1. Ge3 Lu1 Nb1 (P6<sub>3</sub>/mmc): ML-r2SCAN elastic constant (C11) 208 GPa
2. Ag1 Cr1 Hf1 S4 (Cm): ML-r2SCAN elastic constant (C11) 105 GPa
3. Be2 C7 Ti6 (R-3m): ML-r2SCAN elastic constant (C11) 520 GPa
4. Ba1 Pd1 Rh1 Sr1 (R3m): ML-r2SCAN+rVV10 elastic constant (C11) 76 GPa
5. Fe4 Hf1 Pt6 V1 Zn6 (P3m1): ML-r2SCAN elastic constant (C11) 259 GPa
6. KTbBi2Cl10 (Pmmn): ML-r2SCAN+rVV10 elastic constant (C11) 43 GPa
7. Ce1 K3 O8 V2 (P2<sub>1</sub>/m): ML-r2SCAN+U elastic constant (C11) 71 GPa
8. Pu5Nb6Te18 (C2/m): ML-r2SCAN+rVV10 elastic constant (C11) 79 GPa
9. Ba2 Ca2 Mg1 (I4/mmm): ML-r2SCAN elastic constant (C11) 24 GPa
10. Hf5Al2Co4SiAu9 (P3m1): ML-r2SCAN elastic constant (C11) 242 GPa
11. In5 Pr1 Pt1 (P4/mmm): ML-r2SCAN elastic constant (C11) 127 GPa
12. Au1 In1 La1 (P-62m): ML-r2SCAN elastic constant (C11) 121 GPa